Estimated by a model fitted to DFT

{"compound": "InGaZnO4", "space_group": "P2/m", "system": "complex of Al substituting for Zn and Mg at an In site, an ordered alloy", "method": "ML-HSE06", "binding energy (positive if they attract) (Al_Zn(+1) + Mg_In(-1) → Al_Zn–Mg_In(0)) [eV]": 0.34}